Neural-network predictions for materials that may not exist (not first-principles results):

formula	functional	remark	modulus of elasticity in tension [GPa]
amorphous La27.3Hf8.3Ge2.3O62.1	ML-r²SCAN+rVV10	a learned potential made the glass	89
amorphous Ta59Hf27Si14 oxide	ML-r²SCAN+rVV10	a learned potential made the glass	95